Properties predicted by machine learning for known or invented materials:

[ML-r²SCAN] zinc titanium nitride (ZnTi4N5) [C2/m]: electrical resistivity at 300 K = 55 μΩ-cm
[ML-r²SCAN] amorphous Ti62Ta20Hf18 oxide (remark: a learned potential made the glass): static relative permittivity = 25.2
[ML-r²SCAN] Na4Li2B15C6N9 [C2/c], temp. 300 K: isotopically pure lattice thermal conductivity = 24.5 W/m-K
[ML-HSE06] amorphous Ge12Si7As39Te42 (remark: a learned potential made the glass): estimated band gap E_g excluding band-tail states = 1.47 eV